Machine-learning estimates, not calculations

compound & functional & remark & W$_{sep}$ [J/m^2] \\
\hline
Co$_2$FeGa (111) deposited on TaAs$_2$ (20$\bar{1}$) & ML-predicted r2SCAN+rVV10 & - & 3.2 \\
MoB (001) deposited on VIr$_3$ (100) & ML-predicted r2SCAN+rVV10 & - & 6.2 \\
δ-NbN (100) deposited on V$_3$B$_4$ (110) & ML-predicted r2SCAN+rVV10 & - & 4 \\
PtGe$_2$ (110) deposited on Au$_2$O$_3$ (110) & ML-predicted r2SCAN+rVV10 & this method failed a lab check: work of separation & 3.9 \\
P63mc CdS(0001)A on Fm-3m Rb2O(111) & ML-predicted r2SCAN+rVV10 & - & 0.5 \\
PrOI (001) deposited on BeSe (100) & ML-predicted r2SCAN+rVV10 & - & 0.2 \\
PdGa (110) deposited on Ca (110) & ML-predicted r2SCAN+rVV10 & - & 2.5 \\
hexagonal CdS (11$\bar{2}$0) deposited on RuGe (100) & ML-predicted r2SCAN+rVV10 & - & 1.4 \\
RbSmS$_2$ (10$\bar{1}$1) deposited on RbSmSe$_2$ (10$\bar{1}$1) & ML-predicted r2SCAN+rVV10 & - & 0.9 \\
ThN (100) deposited on Pd (110) & ML-predicted r2SCAN+rVV10 & - & 3.8 \\
Sc (0001) bonded to Li$_2$SiO$_3$ (100) (lithium metasilicate type) & ML-predicted r2SCAN+rVV10 & this method failed a lab check: a work of adhesion's change between two substrates & 1.1 \\
Rh (001) bonded to TaB (101) (CrB type) & ML-predicted r2SCAN+rVV10 & this method has passed no lab check, and failed one on pairs that react & 5.2 \\
La (111) bonded to Pd$_2$Si (10$\bar{1}$1) (Fe2P type) & ML-predicted r2SCAN+rVV10 & this method has passed no lab check, and failed one on pairs that react & 3 \\
Ti (0001) deposited on PdHg (111) & ML-predicted r2SCAN+rVV10 & - & 3.8 \\
NiSi$_2$ (111) deposited on AlTaO$_4$ (010) & ML-predicted r2SCAN+rVV10 & this method failed a lab check: work of separation & 1.1 \\
TiSi$_2$ (001) (Cmcm) deposited on ZrTe$_2$ (0001) & ML-predicted r2SCAN+rVV10 & - & 0.6 \\
FeRh (110) deposited on PdCoO$_2$ (01$\bar{1}$2) & ML-predicted r2SCAN+rVV10 & - & 3.1 \\
YIr$_2$ (110) deposited on Sb$_2$Te (0001) & ML-predicted r2SCAN+rVV10 & - & 2 \\
Sc$_5$Si$_3$ (0001) deposited on Co$_2$MnSi (111) & ML-predicted r2SCAN+rVV10 & - & 3.9 \\
Pm-3m TiTc(110) on F-43m YNiBi(100) & ML-predicted r2SCAN+rVV10 & this method failed a lab check: work of separation & 2.6 \\
TmOI (001) deposited on ZnSnP$_2$ (110) & ML-predicted r2SCAN+rVV10 & - & 0.3 \\
Au (110) deposited on CuInSe$_2$ (101) & ML-predicted r2SCAN+rVV10 & this method failed a lab check: work of separation & 1.2 \\
TiN(001) on YVO4(100) (zircon structure) & ML-predicted r2SCAN+rVV10 & this method failed a lab check: a work of adhesion's change between two substrates & 1.2 \\
Pb (111) deposited on Li$_2$Te (110) & ML-predicted r2SCAN+rVV10 & this method failed a lab check: work of separation & 0.4 \\
P4/mbm Hf3Si2(111) on P-3m1 La2O2S(01-11) & ML-predicted r2SCAN+rVV10 & this method failed a lab check: work of separation & 1.6 \\
Cu (111) deposited on Re (10$\bar{1}$0) & ML-predicted r2SCAN+rVV10 & - & 4 \\
Nd (0001) deposited on cubic GaN (110) & ML-predicted r2SCAN+rVV10 & this method failed a lab check: work of separation & 2.6 \\
Na (100) deposited on PdCoO$_2$ (01$\bar{1}$2) & ML-predicted r2SCAN+rVV10 & - & 1.4 \\
Be(0001) on WO3(001) (monoclinic tungsten trioxide structure) & ML-predicted r2SCAN+rVV10 & this method failed a lab check: a work of adhesion's change between two substrates & 1.5 \\
Im-3m Na(110) on F-43m BAs(110) & ML-predicted r2SCAN+rVV10 & this method failed a lab check: work of separation & 1 \\
LaAsTe (100) deposited on Ca$_3$BN$_3$ (110) & ML-predicted r2SCAN+rVV10 & - & 0.8 \\
P213 RhSi(100) on Pnma Ca2Ge(100) & ML-predicted r2SCAN+rVV10 & this method failed a lab check: work of separation & 1.8 \\